According to ML-r2SCAN+rVV10, As2 S1 Y3 (No. 71) has a Drude plasma energy ħΩ_p of 4.31 eV.
According to ML-r2SCAN+rVV10, amorphous 66.3ZnO-18.3Ga₂O₃-15.4WO₃ (mol%) (remark: a learned potential made the glass) has a Young's modulus of 81 GPa.
At the ML-r2SCAN level, ordered Sr₁.₅Ca₁.₅Rh₂ (No. 15) shows a Drude plasma energy ħΩ_p of 2.17 eV.
At the ML-LDA level, a Ca2 Cu1 Pt1(10-1) slab (No. 11) shows a vacuum work function of 2.84 eV.
At the ML-r2SCAN level, B4 Ir3 Ti1 (No. 176) shows a Drude plasma energy ħΩ_p of 2.90 eV.
According to ML-r2SCAN, a B4 Er1 Os1(010) slab (No. 55) has a surface energy σ of 2.93 J m⁻².
According to ML-r2SCAN, Ir3 Pt3 V2 (No. 6) has a bulk modulus K of 302 GPa.
According to ML-r2SCAN+rVV10, a neutral vacancy on the beryllium sublattice (VBe) in Be1 Hg4 Te5 (No. 156) (in the beryllium-rich limit) has an E_f of 1.45 eV.
According to ML-r2SCAN+rVV10, Ag1 Ra1 Sb1 (No. 194) has a shear modulus μ of 28.3 GPa.
According to ML-r2SCAN, Ca4 Mg5 Y1 (No. 129) has a Drude plasma energy ħΩ_p of 4.03 eV.
At the ML-RPBE level, a Ba2 O6 Sb1 Sm1(100) slab (No. 225) shows a RPBE adsorption energy of OH of 0.50 eV.
According to an ML model of a dielectric-dependent hybrid + SOC, LaScO3/Ba0.5Sr0.5Hf0.25Sn0.75O3 on BaSn0.5Ti0.5O3(001) (remark: this method failed a lab check) has an E_v(first layer) - E_v(second layer) of 0.65 eV.
According to ML-RPBE, an Au1 Mg1 Pt4(001) slab (No. 12) has an E_ads(Cl) from RPBE of 0.07 eV.
At the ML-r2SCAN+rVV10 level, amorphous Hf₀.₈₇Zr₀.₁₃O₀.₈₇₈N₀.₇₄₈ (remark: a learned potential made the glass) shows a Young's modulus of 164 GPa.
At the ML-r2SCAN+rVV10 level, As1 Cr1 (No. 129) shows an E_f of -0.15 eV atom⁻¹.
According to ML-r2SCAN, SbTa on amorphous Al2O3 with 4.5 O/nm² between them (remark: a learned potential made the glass) has an unrelaxed W_sep of 1.60 J m⁻².
According to ML-r2SCAN, an As4 O20 Si1 Sn1 Zn4(130) slab (No. 88) has an ionization potential of 7.55 eV.
According to ML-r2SCAN+rVV10, Pm-3m TiIr3(100) on P6322 BaAl2O4(10-10) (remark: this method failed a lab check) has an ideal work of separation of 2.23 J m⁻².
At the ML-r2SCAN+rVV10 level, In1 K5 O2 S1 Se1 (No. 186) shows a hole effective mass m_p* of 5.5 m_0.
According to ML-r2SCAN+U, Be4 K2 Ni5 O18 Te1 (No. 164) has a bulk modulus K of 91 GPa.
At the ML model of the study of a defect (r2SCAN, against HSE06's band edges, with one trapped carrier's self-interaction removed) level, gallium-site mercury (HgGa) in Ba8 Fe1 Ga7 O20 (No. 11) (remark: further charges may be stable) shows an energy of formation of the defect with the Fermi energy at the gap centre, in the growth limit that favours it of 1.03 eV.
According to ML-r2SCAN, Pd2 Sr1 Zn5 (No. 71) has a Drude plasma energy ħΩ_p of 5.61 eV.
At the ML-r2SCAN level, Cu12Al3Si (P4/mmm) shows a shear modulus μ of 57 GPa.
According to ML-r2SCAN, Cu3 In2 La2 Rh1 (No. 164) has an E_f of -0.41 eV atom⁻¹.
At the ML-r2SCAN+U+rVV10 level, Br2 Cu1 (No. 12) shows an electron effective mass m* of 3.0 m_0.
According to ML-DD-RSH-CAM, oxygen-site fluorine (FO) in C1 N2 O1 Sr2 (No. 166) (remark: further charges may be stable) has a (+1/0) charge transition level above the VBM of 5.58 eV.
According to an ML model of a learned potential, amorphous As43Ge48Se9 has a dens. of 4.84 g/cm³.
According to ML-r2SCAN, an Ag3 Mg2 O12 P3(10-3) slab (No. 6) has an ionization potential of 6.75 eV.
According to ML-r2SCAN, CoNiGe (Pnma) has a Drude plasma energy ħΩ_p of 2.57 eV.
According to ML-HSE06, La2 Mg1 O4 (No. 139) has a high-frequency dielectric constant ε_∞ of 4.16.
According to ML-r2SCAN+rVV10, Pu and Y on each other's sites in Na3YPu2Te6 (C2/m) (charge: 0) has a formation energy of a pair of neighbouring anti-site defects of 0.10 eV.
At the ML model of a learned potential level, amorphous Si₂₁As₇Se₇₂ shows a dens. of 3.42 g/cm³.